# Approximate values from a learned model

Calculations on amorphous Nb77Si13Sr10 oxide with ML-r2SCAN+rVV10 (remark: a learned potential made the glass) yield a formation energy of -2.91 eV/atom.
Calculations on a cubic scandium oxide (110)/orthorhombic Cu₃Sn(001) stack with ML-r2SCAN+rVV10 (remark: this method failed a lab check) yield a work of separation of 0.99 J/m².
With ML-HSE06, we obtain for F3 N1 V2 (P4/mmm) an electronic permittivity of 4.40.
Calculations on Mo1 O6 Sr2 Ta1 (Fm3̄m) with ML-HSE06 yield an electronic permittivity of 5.19.
Calculations on In1 Mg14 Pb1 (P2/m) with ML-r2SCAN yield a plasma frequency of 5.76 eV.
With ML-r2SCAN, we obtain for Ca8 Gd4 O15 Pd1 (P4̄3m) a bulk modulus of 114 GPa.
Calculations on monolayer PtTe2 on Sn(100) with ML-r2SCAN+rVV10 yield a unrelaxed work of separation of 0.53 J/m².
With ML-r2SCAN+rVV10, we obtain for Pa1 Pb2 S7 Se3 Y1 Zn4 (P1̄) a shear modulus of 23.3 GPa.